Machine-learning estimates, not calculations

surrogate HSE06 run on germanium, Li_i-Li_i complex finished: binding energy of the pair in charge state 0 = 0 eV
ML-HSE06 run on zinc-blende InP (F-43m), Mg_In-Na_i complex finished: binding energy with pair and constituents neutral = 1.73 eV
estimated HSE06 run on sapphire (Al2O3), single P atom replacing Al paired with the F-on-O substitution at nearest-neighbour distance finished: fixed-charge binding energy for F_O(+1) + P_Al(-4) → F_O–P_Al(-3) = 3.1 eV
ML-HSE06 run on SiGe, ordered as zinc blende (the real alloy is random), extra Li atom between lattice sites in the first coordination shell of an extra O atom between lattice sites finished: charge-neutral pair binding energy = 0.35 eV
estimated HSE06 run on wurtzite AlN, substitutional As on the N site directly beside interstitial Na finished: binding energy (positive if they attract) (As_N(+3) + Na_i(+1) → As_N–Na_i(+4)) = -0.92 eV
estimated HSE06 run on zinc-blende GaP, 1NN complex of Zr at a site normally held by Ga with one Mn atom in an interstitial position finished: complex binding energy for total charge 0 = 0.76 eV
ML-estimated HSE06 run on 4H-SiC (P63mc), nearest-neighbor pair of Ti in place of one Si atom and an O_Si substitution finished: stabilization energy of the pair in O_Si(-1) + Ti_Si(-1) → O_Si–Ti_Si(-2) = 1.1 eV
ML-predicted HSE06 run on rutile GeO2, Ba on Ge's site next to Sb on Ge's site finished: binding energy (Fermi level at mid-gap) = 0.79 eV
estimated HSE06 run on rhombohedral LaAlO3, Zn at a site normally held by La as a nearest neighbour of the Ni_i defect finished: binding energy (positive if they attract) (Zn_La(-1) + Ni_i(+3) → Zn_La–Ni_i(+2)) = 1.88 eV
surrogate HSE06 run on wurtzite BeO (P63mc), H_i defect directly beside substitutional Sc on the Be site finished: energy lowering upon pairing, Sc_Be(-1) + H_i(-1) → Sc_Be–H_i(-2) = 0.51 eV
estimated HSE06 run on quartz (SiO2) (P3221), nearest-neighbor pair of germanium at a silicon site and calcium in place of one silicon atom finished: association energy for Ca_Si(+1) + Ge_Si(0) → Ca_Si–Ge_Si(+1) = 0.39 eV
ML-predicted HSE06 run on polar orthorhombic HfO2, single Cu interstitial and one Sc atom in place of a host Hf atom on neighbouring sites finished: association energy for Sc_Hf(-1) + Cu_i(+2) → Sc_Hf–Cu_i(+1) = 0.73 eV
ML-estimated HSE06 run on bixbyite Y2O3, Li_Y-Mg_Y complex finished: fixed-charge binding energy for Li_Y(-1) + Mg_Y(-1) → Li_Y–Mg_Y(-2) = 0.2 eV
ML-HSE06 run on bixbyite Sc2O3, 1NN complex of a single Mn atom replacing Sc with Ca on the Sc sublattice finished: reaction energy gain for Ca_Sc(-1) + Mn_Sc(-2) → Ca_Sc–Mn_Sc(-3) = -0.4 eV
estimated HSE06 run on sphalerite ZnSe, Mg replacing a Zn atom next to a C_i interstitial finished: pair binding energy for a Fermi level at the valence band's top = 0.27 eV
surrogate HSE06 run on Hf0.5Zr0.5O2 in hafnia's polar orthorhombic form, with Hf and Zr in alternate (001) planes, complex of the Sc_Hf substitutional defect and one K atom in an interstitial position at nearest-neighbour separation finished: reaction energy gain for Sc_Hf(-1) + K_i(+1) → Sc_Hf–K_i(0) = 0.45 eV
ML-predicted HSE06 run on Cu2O (Pn-3m), As_Cu-As_O complex finished: neutral complex dissociation energy = 1.69 eV
estimated HSE06 run on wurtzite ZnO (P63mc), substitutional Zr on the Zn site in the first coordination shell of a single H interstitial finished: Fermi-level-dependent binding energy at mid-gap = -0.9 eV
estimated HSE06 run on 2H-MoS2, S_Mo substitution paired with substitutional Se on the S sublattice finished: energy gain upon S_Mo(0) + Se_S(0) → S_Mo–Se_S(0) = 0.18 eV
estimated HSE06 run on monoclinic ZrO2 (P21/c), extra Fe atom between lattice sites as a nearest neighbour of the Ga_O substitutional defect finished: pair binding energy at total charge 0 = 1.08 eV
ML-estimated HSE06 run on β-Ga2O3, Zn on Ga's site next to interstitial Be finished: charge-neutral pair binding energy = 4.28 eV
surrogate HSE06 run on cubic diamond (C), one Ge atom in place of a host C atom adjacent to one Ni atom in an interstitial position finished: reaction energy gain for Ge_C(0) + Ni_i(+1) → Ge_C–Ni_i(+1) = 0.11 eV
surrogate HSE06 run on beta-Si3N4 (P63/m), Be_Si-Zr_Si pair finished: binding energy evaluated at mid-gap = 0.35 eV
surrogate HSE06 run on diamond cubic Si (Fd-3m), 1NN complex of Sb substituting for Si with the Li interstitial finished: binding energy with the Fermi level at the valence band's top = -0.4 eV